| crystal | space group | system | theory | result |
|---|---|---|---|---|
| MgPo | P63/mmc | at 300 K | ML-r²SCAN | isotopically pure lattice thermal conductivity 1.82 W/(m K) |
| RbCsBr2O6 | P1 | at 300 K | ML-r²SCAN | isotopically pure lattice thermal conductivity 0.61 W/(m K) |
| Nd2Pt3CN2O8 | P63/mmc | at 300 K | ML-r²SCAN | isotopically pure lattice thermal conductivity 5.5 W/(m K) |
| Bi2ZnBaSr | Cmc21 | at 300 K | ML-r2SCAN+rVV10 | isotopically pure lattice thermal conductivity 1.11 W/(m K) |
| Sr5Nb4O15 | P-3c1 | - | ML-r²SCAN | mean lattice thermal conductivity with one isotope of each element at 300 K by the Boltzmann equation in r2SCAN 2.12 W/(m K) |
| CoZnSrCsCl8 | P-1 | - | ML-r²SCAN | mean lattice thermal conductivity with one isotope of each element at 300 K by the Boltzmann equation in r2SCAN 0.46 W/(m K) |
| Zr7Cu2O16 | R-3 | at 300 K | ML-r²SCAN | isotopically pure lattice thermal conductivity 2.36 W/(m K) |
| Tb2GaSb2Mo4Se10 | P3 | at 300 K | ML-r²SCAN | isotopically pure lattice thermal conductivity 1.32 W/(m K) |
| SrBa3Si2O8 | P-3m1 | at 300 K | ML-r²SCAN | isotopically pure lattice thermal conductivity 1.19 W/(m K) |
| Ni3CdSb2O9 | P-3m1 | - | ML-r²SCAN | mean lattice thermal conductivity with one isotope of each element at 300 K by the Boltzmann equation in r2SCAN 8.0 W/(m K) |
| CaRa4F10 | I4/m | at 300 K | ML-r²SCAN | isotopically pure lattice thermal conductivity 2.45 W/(m K) |
| W6PoSe5S6 | C2/m | - | ML-r²SCAN | mean lattice thermal conductivity with one isotope of each element at 300 K by the Boltzmann equation in r2SCAN 26.0 W/(m K) |
| Ga3CuSe2O2 | P-4m2 | at 300 K | ML-r2SCAN+rVV10 | isotopically pure lattice thermal conductivity 4.5 W/(m K) |
| NiCrTiB2AsO9 | R-3 | at 300 K | ML-r2SCAN+U | isotopically pure lattice thermal conductivity 13.6 W/(m K) |
| H23C29N9O11 | P-1 | temperature: 300 | ML-r2SCAN+rVV10 | mean lattice thermal conductivity with one isotope of each element at 300 K by the Boltzmann equation in r2SCAN 1.55 W/(m K) |
| Ba2TeSe5 | Cmm2 | temperature: 300 | ML-r²SCAN | mean lattice thermal conductivity with one isotope of each element at 300 K by the Boltzmann equation in r2SCAN 0.61 W/(m K) |